# Predictions of a model fitted to DFT

| Formula | Space group | Theory | Mean linear thermal expansion at 300 K by r2SCAN [10⁻⁶/K] |
|---|---|---|---|
| Au3 La3 Sb4 | I-43d, no. 220 | ML-r2SCAN, quasi-harmonic to first order | 13.6 |
| Mg1 Pb2 Se3 | P-3m1, no. 164 | ML-r2SCAN+rVV10, quasi-harmonic to first order | 18.7 |
| Cu3 Mn1 | Pm-3m, no. 221 | ML-r2SCAN, quasi-harmonic to first order | 15.8 |
| Fe1 O1 Si1 V2 | R3m, no. 160 | ML-r2SCAN, quasi-harmonic to first order | 8.3 |